A fitted model's guesses (not first-principles results).

- Ge0.56Nb0.3Pb0.14O2.01 glass: ML-r²SCAN with HSE06's shift (remark: a learned potential made the glass; this method failed a lab check) predicted optical band gap Eg from the Tauc plot 4.43 eV
- silicon tungsten oxynitride glass (Si0.89W0.11O1.382N0.485): ML-r²SCAN with HSE06's shift (remark: a learned potential made the glass; this method failed a lab check) predicted optical band gap Eg from the Tauc plot 4.11 eV
- Hf0.76Y0.24Ox glass: ML-r²SCAN with HSE06's shift (remark: a learned potential made the glass; this method failed a lab check) predicted optical band gap Eg from the Tauc plot 5.49 eV
- Sb0.5Se0.45In0.05 glass: ML-r²SCAN with HSE06's shift (remark: a learned potential made the glass; this method failed a lab check) predicted optical band gap Eg from the Tauc plot 0.65 eV
- amorphous Si49P45Mn6 oxide: ML-r²SCAN with HSE06's shift (remark: a learned potential made the glass; this method failed a lab check) predicted optical band gap Eg from the Tauc plot 4.98 eV
- aluminum zirconium oxynitride glass (Al0.93Zr0.07O0.767N0.512): ML-r²SCAN with HSE06's shift (remark: a learned potential made the glass; this method failed a lab check) predicted optical band gap Eg from the Tauc plot 4.18 eV
- Te0.46In0.44Se0.1 glass: ML-r²SCAN with HSE06's shift (remark: a learned potential made the glass; this method failed a lab check) predicted optical band gap Eg from the Tauc plot 0.88 eV
- hafnium silicon oxynitride glass (Hf0.86Si0.14O0.651N0.899): ML-r²SCAN with HSE06's shift (remark: a learned potential made the glass; this method failed a lab check) predicted optical band gap Eg from the Tauc plot 3.26 eV
- Se0.72Ge0.16As0.12 glass: ML-r²SCAN with HSE06's shift (remark: a learned potential made the glass; this method failed a lab check) predicted optical band gap Eg from the Tauc plot 1.73 eV
- Hf0.57Ba0.31Ti0.12O1.69 glass: ML-r²SCAN with HSE06's shift (remark: a learned potential made the glass; this method failed a lab check) predicted optical band gap Eg from the Tauc plot 4.73 eV
- calcium silicon oxynitride glass (Ca0.53Si0.47O0.845N0.416): ML-r²SCAN with HSE06's shift (remark: a learned potential made the glass; this method failed a lab check) predicted optical band gap Eg from the Tauc plot 4.73 eV
- amorphous Si51La33Al16 oxynitride with 79% N: ML-r²SCAN with HSE06's shift (remark: a learned potential made the glass; this method failed a lab check) predicted optical band gap Eg from the Tauc plot 3.76 eV
- amorphous Si61Zr32La7 oxide: ML-r²SCAN with HSE06's shift (remark: a learned potential made the glass; this method failed a lab check) predicted optical band gap Eg from the Tauc plot 5.83 eV
- Si0.79Hf0.16K0.05Ox glass: ML-r²SCAN with HSE06's shift (remark: a learned potential made the glass; this method failed a lab check) predicted optical band gap Eg from the Tauc plot 6.47 eV
- GeTiZrOx glass (Ge:Ti:Zr = 50:45:5): ML-r²SCAN with HSE06's shift (remark: a learned potential made the glass; this method failed a lab check) predicted optical band gap Eg from the Tauc plot 4.49 eV
- amorphous La61W39 oxide: ML-r²SCAN with HSE06's shift (remark: a learned potential made the glass; this method failed a lab check) predicted optical band gap Eg from the Tauc plot 4.47 eV
- As0.73Si0.14Ga0.08Ge0.05 glass: ML-r²SCAN with HSE06's shift (remark: a learned potential made the glass; this method failed a lab check) predicted optical band gap Eg from the Tauc plot 1.13 eV
- Mg0.3Ba0.28Al0.26Sc0.16O1.21 glass: ML-r²SCAN with HSE06's shift (remark: a learned potential made the glass; this method failed a lab check) predicted optical band gap Eg from the Tauc plot 5.01 eV
- La0.93Si0.07Ox glass: ML-r²SCAN with HSE06's shift (remark: a learned potential made the glass; this method failed a lab check) predicted optical band gap Eg from the Tauc plot 4.98 eV
- amorphous Al78Na22 oxide: ML-r²SCAN with HSE06's shift (remark: a learned potential made the glass; this method failed a lab check) predicted optical band gap Eg from the Tauc plot 5.23 eV
- lanthanum hafnium tantalum zinc oxynitride glass (La0.55Hf0.17Ta0.16Zn0.12O0.951N0.49): ML-r²SCAN with HSE06's shift (remark: a learned potential made the glass; this method failed a lab check) predicted optical band gap Eg from the Tauc plot 3.37 eV
- Y0.67Mg0.33O1.34 glass: ML-r²SCAN with HSE06's shift (remark: a learned potential made the glass; this method failed a lab check) predicted optical band gap Eg from the Tauc plot 5.06 eV
- silicon hafnium aluminum oxynitride glass (Si0.8Hf0.11Al0.09O1.649N0.204): ML-r²SCAN with HSE06's shift (remark: a learned potential made the glass; this method failed a lab check) predicted optical band gap Eg from the Tauc plot 5.54 eV
- Ca0.44Mg0.32Ti0.24O1.24 glass: ML-r²SCAN with HSE06's shift (remark: a learned potential made the glass; this method failed a lab check) predicted optical band gap Eg from the Tauc plot 4.72 eV
- amorphous P85Au15 oxide: ML-r²SCAN with HSE06's shift (remark: a learned potential made the glass; this method failed a lab check) predicted optical band gap Eg from the Tauc plot 4.76 eV
- Zn0.31Al0.3Ba0.25Si0.14O1.29 glass: ML-r²SCAN with HSE06's shift (remark: a learned potential made the glass; this method failed a lab check) predicted optical band gap Eg from the Tauc plot 4.14 eV
- Te0.45In0.31As0.19Ge0.05 glass: ML-r²SCAN with HSE06's shift (remark: a learned potential made the glass; this method failed a lab check) predicted optical band gap Eg from the Tauc plot 0.63 eV
- amorphous Sc60W40 oxide: ML-r²SCAN with HSE06's shift (remark: a learned potential made the glass; this method failed a lab check) predicted optical band gap Eg from the Tauc plot 4.31 eV
- amorphous W66Ti34 oxide: ML-r²SCAN with HSE06's shift (remark: a learned potential made the glass; this method failed a lab check) predicted optical band gap Eg from the Tauc plot 4.03 eV
- Ge0.74Nb0.19Bi0.07O2.06 glass: ML-r²SCAN with HSE06's shift (remark: a learned potential made the glass; this method failed a lab check) predicted optical band gap Eg from the Tauc plot 4.74 eV
- amorphous Sb28Se48Te24: ML-r²SCAN with HSE06's shift (remark: a learned potential made the glass; this method failed a lab check) predicted optical band gap Eg from the Tauc plot 0.90 eV
- indium zirconium aluminum oxynitride glass (In0.74Zr0.2Al0.06O1.204N0.264): ML-r²SCAN with HSE06's shift (remark: a learned potential made the glass; this method failed a lab check) predicted optical band gap Eg from the Tauc plot 2.41 eV